Surrogate-model predictions

At the estimated r2SCAN+rVV10 level, cubic C (111) covered by rhombohedral Ti$_5$Al$_2$C$_3$ (0001) (remark: this method failed a lab check: work of separation) shows an interfacial work of separation of 7.01 J/m^2.
At the estimated r2SCAN+rVV10 level, cubic GaSb (100) covered by cubic Mg$_3$NF$_3$ (100) shows an interfacial work of separation of 1.03 J/m^2.
At the estimated r2SCAN+rVV10 level, hexagonal CdS (10$\bar{1}$0) covered by tetragonal Mn$_2$Au (001) (remark: this method failed a lab check: work of separation) shows an interfacial work of separation of 1.42 J/m^2.
At the estimated r2SCAN+rVV10 level, tetragonal MgGeP$_2$ (110) covered by cubic HfN (100) (remark: this method failed a lab check: work of separation) shows an interfacial work of separation of 1.76 J/m^2.
At the estimated r2SCAN+rVV10 level, P21/c NdSe2(100) on P4/nmm PrOCl(001) shows an interfacial work of separation of 0.8 J/m^2.
According to estimated r2SCAN+rVV10, P4/mmm MnPd(110) on Cmcm ZrGe2(010) has an interfacial work of separation of 2.95 J/m^2.
At the estimated r2SCAN+rVV10 level, rhombohedral Bi$_2$Te$_3$ (0001) covered by hexagonal AuSn (0001) (remark: this method failed a lab check: work of separation) shows an interfacial work of separation of 0.81 J/m^2.
According to estimated r2SCAN+rVV10, cubic HfRu (100) covered by cubic ZrC (100) has an interfacial work of separation of 5.02 J/m^2.
At the estimated r2SCAN+rVV10 level, cubic Na$_2$S (110) covered by cubic Ca (110) (remark: this method failed a lab check: work of separation) shows an interfacial work of separation of 0.64 J/m^2.
According to estimated r2SCAN+rVV10, orthorhombic YGe$_3$ (001) covered by cubic Li (100) has an interfacial work of separation of 1.93 J/m^2.
According to estimated r2SCAN+rVV10, cubic PbS (100) covered by cubic TaC (100) (remark: this method failed a lab check: work of separation) has an interfacial work of separation of 0.83 J/m^2.
According to estimated r2SCAN+rVV10, tetragonal Ir$_3$Si (001) covered by hexagonal Hf (0001) has an interfacial work of separation of 6.23 J/m^2.